The ML-estimated band gap exhibited by Rb2MgGeTe4 is 1.57 electronvolts. Inset: B0.95As0.05PS4; ML-estimated band gap = 2.3 electronvolts. At room temperature, SiPb0.99Co0.01O3 has an ML-estimated band gap of 3.8 eV. Regarding In0.3Ga0.7Sb (F-43m), its ML-estimated fundamental gap is 0.62 electronvolts.